Estimated by a model fitted to DFT

At the surrogate HSE06 level, Be on Al's site next to Sn on Al's site in alpha-Al2O3 in R-3c (remark: shallow levels aren't counted) shows an energy of the +2/+1 transition above the valence band top of 0.48 eV.
At the surrogate HSE06 level, Ag on Ga's site next to interstitial Mn in alpha-GaN (remark: shallow levels aren't counted) shows a +2/+1 thermodynamic level (from VBM) of 0.21 eV.
According to ML-predicted HSE06, Br(i) [-1] in GeO2 (rutile) has a long-range migration barrier of 0.45 eV.
At the estimated HSE06 level, In occupying one Ga site and the Be interstitial on neighbouring sites in monoclinic Ga2O3 shows a binding energy of the complex formed via In_Ga(0) + Be_i(0) → In_Ga–Be_i(0) of 0.19 eV.
At the estimated HSE06 level, Cl occupying one O site next to Nb at a site normally held by Ti in rutile TiO2 shows a binding energy for Cl_O(+1) + Nb_Ti(0) → Cl_O–Nb_Ti(+1) of -0.07 eV.
According to surrogate HSE, a pair made of substitutional Ag and the vanadium interstitial in Si has a pair binding energy (isolated defects minus complex) for Ag_Si[0] + vanadium_i[2+] ⇌ (Ag_Si–vanadium_i)[2+] of 1.06 eV.
According to ML-estimated r2SCAN, interstitially diffusing Te [+2] in ZrO2 in P21/c (monoclinic) has an activation energy for migration of 2.34 eV.
According to ML-estimated HSE06, the nearest-neighbour pair of a vacancy on the O sublattice and Zn substituting for In in bixbyite In2O3 has a pair binding energy for a Fermi level at the host's own trapped hole's level of 0.36 eV.
According to estimated HSE06, N at a site normally held by C as a nearest neighbour of substitutional Si on the C site in C in Fd-3m (remark: shallow levels aren't counted) has a transition level above valence band (+1/0) of 3.58 eV.
At the ML-predicted HSE06 level, the Pd_Ge-Fe_i pair in diamond-cubic Ge (remark: shallow levels aren't counted) shows an energy of the +1/0 transition above the valence band top of 0.05 eV.
At the estimated HSE06 level, the Na_Zn-C_i complex in wurtzite ZnO shows a binding energy (Fermi level at the conduction band's bottom) of 0.38 eV.
At the ML-estimated HSE06 level, Al substituting for Si adjacent to the Si vacancy in SiGe, ordered as zinc blende (the real alloy is random) (remark: shallow levels aren't counted) shows a transition level for +1/0 relative to the VBM of 0.14 eV.
According to ML-predicted HSE06, boron replacing a hafnium atom next to substitutional fluorine on the oxygen sublattice in HfO2 in Pca21 has a binding energy for B_Hf(-3) + F_O(-1) → B_Hf–F_O(-4) of 1.1 eV.
According to ML-predicted HSE06, Sn in place of one Si atom next to Sn replacing a Si atom in α-quartz SiO2 (remark: shallow levels aren't counted) has a thermodynamic charge transition level (+1/0) from the valence band of 0.06 eV.
At the estimated HSE06 level, the F_O-Na_Sn pair in rutile SnO2 (remark: shallow levels aren't counted) shows a -1/-2 ionization level above the VBM of 1.34 eV.
At the ML-predicted HSE06 level, a vacant oxygen site paired with an extra, interstitial iron atom in HfZrO4 in Pc (an ordered alloy) shows a complex binding energy for total charge -4 of 1.01 eV.
At the estimated HSE06 level, the nearest-neighbour pair of the K_i defect and interstitial H in zinc-blende SiC shows an energy lowering upon pairing, H_i(-1) + K_i(+1) → H_i–K_i(0) of 0.88 eV.
At the ML-predicted HSE06 level, Ge on Al's site next to Si on N's site in wurtzite AlN shows an energy lowering upon pairing, Ge_Al(+1) + Si_N(-1) → Ge_Al–Si_N(0) of 1.63 eV.
At the ML-predicted HSE06 level, Mg on Ti's site next to Sc on Ti's site in tetragonal SrTiO3 shows a binding energy (positive if they attract) (between neutral defects) of 0.29 eV.
According to estimated HSE06, the Si_N-Zn_Si pair in β-Si3N4 has a binding energy (positive if they attract) (Si_N(-1) + Zn_Si(-2) → Si_N–Zn_Si(-3)) of -0.72 eV.
According to ML-predicted HSE06, Sr on In's site next to interstitial O in InGaZnO4 in P2/m (an ordered alloy) (remark: shallow levels aren't counted) has a +1/0 thermodynamic level (from VBM) of 0.42 eV.
At the ML-estimated r2SCAN level, Ta_i carrying total charge +2 in zinc-blende AlAs shows a rate-limiting migration barrier of 1.98 eV.
At the surrogate HSE06 level, nitrogen substituting for oxygen beside carbon substituting for yttrium in cubic Y2O3 in Ia-3 (remark: shallow levels aren't counted) shows a transition level above valence band (+5/+4) of 0.49 eV.
At the ML-estimated HSE06 level, a nearest-neighbor pair of Mo in place of one B atom and K at a B site in cubic BAs in F-43m (remark: shallow levels aren't counted) shows a 0/-1 thermodynamic level (from VBM) of 1.23 eV.
According to surrogate HSE06, the Sc_W-C_i pair in 2H-WSe2 in P63/mmc has a binding energy (positive if they attract) (Fermi level at the conduction band's bottom) of 1.06 eV.
According to ML-predicted HSE06, the S_N-Zr_B complex in cubic BN (remark: shallow levels aren't counted) has a E(+1/0) − E_VBM of 3.94 eV.
At the ML-r2SCAN level, Cu_Si–V_Si pair in NiSi in Pnma (orthorhombic) shows an activation energy for migration of 1.66 eV.
At the ML-predicted HSE06 level, a single Ga atom replacing As adjacent to a single Al atom replacing Ga in zinc-blende GaAs (remark: shallow levels aren't counted) shows a ε(-1/-2) referenced to the valence band edge of 0.87 eV.
According to estimated HSE06, the Y_Ga substitutional defect and one B atom in place of a host Ga atom side by side in In0.5Ga0.5As, with In and Ga in alternate (001) planes (the real alloy is mostly random) has a pair binding energy at total charge 0 of 0.18 eV.
According to ML-estimated HSE06, substitutional Ge on the W site paired with P occupying one S site at nearest-neighbour distance in 2H-WS2 in P63/mmc has a binding energy at E_F = the valence band's top of 0.39 eV.
At the estimated HSE06 level, the Sn_Mg-V_O complex in MgO in Fm-3m shows an energy lowering upon pairing, Sn_Mg(-1) + v_O(0) + e⁻ → Sn_Mg–v_O(-2) of 2.04 eV.
According to ML-estimated HSE06, the Nb_Mo-Ta_Mo complex in molybdenite (MoS2) in P63/mmc has a binding energy (positive if they attract) (between neutral defects) of -0.22 eV.